film of Mo2S3 on GaN(10-10)
functional: ML-r2SCAN with HSE06 band edges
remark: this method failed a lab check
n-type Schottky barrier: 1.3 eV

amorphous Ga60Mg40 oxide
functional: an ML model of a learned potential
ρ_mass: 3.8 g/cc

BiYO3/KNbO3 on SrZrO3(001)
functional: an ML model of a dielectric-dependent hybrid+SOC
remark: this method failed a lab check
E_c(KNbO3) - E_c(BiYO3): -1.5 eV

Ni3Fe4(SbO4)6 in P-1, No. 2, (010)-oriented surface, from the bulk band edges
functional: ML-hybrid DFT (HSE06)
E_vac − E_VBM: 8.1 eV